Machine-learning estimates for materials that may not exist (not simulated directly).

Compound  Symmetry  Case  Theory  Remark  Transition level above valence band (+1/0) [eV]
BaNbSbO6  P-31c  Ti on Nb's site  ML-HSE06 hybrid DFT  further charges may be stable  0.94
Li3O4Ta  C2/c  O_i  ML-r2SCAN with HSE06 band edges  further charges may be stable  1.34
NdO4Pa  Fd-3m  Pa_Nd  ML-HSE06 hybrid DFT  further charges may be stable; 4f levels left out  3.94
Al4AsP3  P-43m  As_Al  ML-r2SCAN+rVV10 with HSE06 band edges  further charges may be stable  1.30
NdMoS4Br  P-1  Br on S's site  ML-r2SCAN with HSE06 band edges  further charges may be stable; 4f levels left out  1.17
CuMg7O24Si8  P63mc  P_O  ML-r2SCAN with HSE06 band edges  further charges may be stable  1.86
Ge7Si9  Pm  S_Ge  ML-HSE06 hybrid DFT  further charges may be stable  0.58
HgZn2Se3  Cc  interstitial Cu  ML-HSE06 hybrid DFT  further charges may be stable  1.46
Mg3MoN4  Pmn21  Fe_Mg  ML-HSE06 hybrid DFT  further charges may be stable  2.23
PtSbTb  F-43m  Si_Sb  ML-HSE06 hybrid DFT  further charges may be stable; 4f levels left out  0.01
GeSb2Te4  R-3m  Te vacancy  ML-DD-RSH-CAM  further charges may be stable  0.18
CsK3CdAsP  R3m  Ba on Cs's site  ML-HSE06 hybrid DFT  further charges may be stable  1.36
Fe2SSe5Te4  Pbcm  N_Te  ML-HSE06 hybrid DFT  further charges may be stable  0.14
Ag3Mg2O6Sb  C2/m  V_O  ML-r2SCAN with HSE06 band edges  further charges may be stable  1.08
Li4WO5  P-1  interstitial H  ML-HSE06 hybrid DFT  further charges may be stable  4.00
Al2As4Sr3  C2/c  Si_As  ML-HSE06 hybrid DFT  further charges may be stable  0.06